Surrogate-model predictions (not first-principles results).

With ML-DFT (r2SCAN), we obtain for PbAsO3 [Fm-3m, no. 225] a bulk modulus (K) of 105 GPa.